Machine-learning estimates, not calculations

Task: estimate the ML-predicted r²SCAN+rVV10 result for P-6m2 LiPd(10-11) on R-3m Bi2Se3(0001) (remark: this method failed a lab check: work of separation).
Answer: interface separation energy 1.29 J/m²

Q: What does ML-predicted r²SCAN+rVV10 give for a film of hexagonal Nd(0001) on cubic YPtSb(110) (remark: this method failed a lab check: work of separation)?
A: The interface separation energy is 2.09 J/m².

Q: What does ML-predicted r²SCAN+rVV10 give for Fm-3m Al(111) on F-43m BeSe(110) (remark: this method failed a lab check: work of separation)?
A: The interface separation energy is 0.3 J/m².

Q: What does ML-predicted r²SCAN+rVV10 give for the IrSi(011)/Ta(110) interface (remark: this method has passed no lab check, and failed one on pairs that react)?
A: The work of interfacial separation per unit area is 4.44 J/m².

Task: estimate the ML-predicted r²SCAN+rVV10 result for a film of orthorhombic HfTe5(010) on tetragonal FePt(101).
Answer: interface separation energy 0.99 J/m²

Q: What does ML-predicted r²SCAN+rVV10 give for a film of hexagonal ScTe(10-13) on rhombohedral NaHoS2(0001) (remark: this method failed a lab check: work of separation)?
A: The interface separation energy is 0.94 J/m².

Task: estimate the ML-predicted r²SCAN+rVV10 result for a film of hexagonal Ti3Al(10-10) on monoclinic TaSb2(10-1).
Answer: interface separation energy 2.87 J/m²

Q: What does ML-predicted r²SCAN+rVV10 give for a film of cubic Cu(100) on cubic CoAl(110)?
A: The interface separation energy is 3.55 J/m².

Q: What does ML-predicted r²SCAN+rVV10 give for a film of tetragonal WB(001) on cubic NiAl(110)?
A: The interface separation energy is 3.81 J/m².

Task: estimate the ML-predicted r²SCAN+rVV10 result for a film of cubic YbIn(110) on orthorhombic Cu3Sn(001).
Answer: interface separation energy 1.97 J/m²

Q: What does ML-predicted r²SCAN+rVV10 give for a film of tetragonal Cr5B3(101) on tetragonal BiOCl(001) (remark: this method failed a lab check: work of separation)?
A: The interface separation energy is 0.87 J/m².

Task: estimate the ML-predicted r²SCAN+rVV10 result for a film of cubic Au(110) on cubic Ti3AlC(100).
Answer: interface separation energy 3.25 J/m²